Estimates for ideal, clean interfaces

crystal	method	remark	work of separation [J m-2]
Ccce AuSn4(001) on P21/c Co2Al9(001)	ML-estimated r2SCAN+rVV10	-	1.78
Fddd RuGa2(010) on P312 SrGeTeO6(11-22)	ML-estimated r2SCAN+rVV10	-	1.49
rhombohedral Y₂C(0001)/cubic ZrRu(110) stack	ML-estimated r2SCAN+rVV10	-	2.79
Ba(110)/Al₂O₃(100) (β-gallia type)	ML-estimated r2SCAN+rVV10	this method failed a lab check: a work of adhesion's change between two substrates	0.48
monoclinic Nb₂Se(100)/orthorhombic P(010) stack	ML-estimated r2SCAN+rVV10	this method failed a lab check: work of separation	1.26
Fd-3m YPt2(110) on Cmcm YSi(010)	ML-estimated r2SCAN+rVV10	-	3.15
CrB-type NiB(010)/tetragonal AgAlSe₂(101) stack	ML-estimated r2SCAN+rVV10	this method failed a lab check: work of separation	1.29
Be(0001) on Sr-ended SrZrO3(010) (orthorhombic perovskite structure)	ML-estimated r2SCAN+rVV10	this method failed a lab check: a work of adhesion's change between two substrates	1.02
rhombohedral La₄Ti₃O₁₂(0001)/α-BiTaO₄(010) stack	ML-estimated r2SCAN+rVV10	-	1.14
P63/mmc Ti2AlC(0001) on P-3m1 Pr2O2Se(0001)	ML-estimated r2SCAN+rVV10	this method failed a lab check: work of separation	2.27
AuCu3-type TmIn₃(100)/tetragonal TiSb₂(110) stack	ML-estimated r2SCAN+rVV10	-	1.77
P63/mmc NbSe2(0001) on Pnma PtSi(100)	ML-estimated r2SCAN+rVV10	-	1.15
fcc Ag(111)/rhombohedral InF₃(10-14) stack	ML-estimated r2SCAN+rVV10	this method failed a lab check: work of separation	0.77
Im-3m Fe(100) on Im-3m Ta(100)	ML-estimated r2SCAN+rVV10	-	4.3
Heusler Co₂MnSn(100)/orthorhombic PbZrO₃(001) stack	ML-estimated r2SCAN+rVV10	this method failed a lab check: work of separation	2.35
cubic TaC(100)/rutile IrO₂(110) stack	ML-estimated r2SCAN+rVV10	-	2.88
cubic HfW₂(100)/α-Ti₃SiC₂(0001) stack	ML-estimated r2SCAN+rVV10	-	5.2
Pm-3m NdZn(100) on Im-3m V(100)	ML-estimated r2SCAN+rVV10	-	3.24
C15 MgCu₂(110)/bcc W(110) stack	ML-estimated r2SCAN+rVV10	-	3.82
rhombohedral NiS(10-11)/hcp Os(10-11) stack	ML-estimated r2SCAN+rVV10	-	3.36
cubic DyH₂(111)/orthorhombic LaGaO₃(110) stack	ML-estimated r2SCAN+rVV10	this method failed a lab check: work of separation	1.4
P-1 In4Sn3O12(001) on Fddd Sc2S3(001)	ML-estimated r2SCAN+rVV10	-	1.44
orthorhombic BaCu₂Se₂(100)/cubic PbS(100) stack	ML-estimated r2SCAN+rVV10	-	0.89
P4/mmm TiAl(110) on Cmcm CrB(111)	ML-estimated r2SCAN+rVV10	-	4.02
tetragonal PbTiO₃(100)/rhombohedral LaCuO₂(01-12) stack	ML-estimated r2SCAN+rVV10	-	1.65
tetragonal PdS(101)/cubic CdTe(110) stack	ML-estimated r2SCAN+rVV10	-	1.07
P6322 Ni3N(0001) on P4/nmm SmSF(001)	ML-estimated r2SCAN+rVV10	this method failed a lab check: work of separation	1.98
rhombohedral Bi₃Se₄(0001)/monoclinic BiO₂(100) stack	ML-estimated r2SCAN+rVV10	this method failed a lab check: work of separation	0.23
P63/mmc La(0001) on P213 PtAl(111)	ML-estimated r2SCAN+rVV10	-	3.57
Sc(0001)/Mo-terminated A15-type Mo₃Si(001)	ML-estimated r2SCAN+rVV10	this method has passed no lab check, and failed one on pairs that react	3.56
half-Heusler NbFeSb(110)/cubic BaSnO₃(100) stack	ML-estimated r2SCAN+rVV10	-	2.3
antiperovskite Ti₃InN(110)/hexagonal SrCuAs(10-12) stack	ML-estimated r2SCAN+rVV10	this method failed a lab check: work of separation	2.37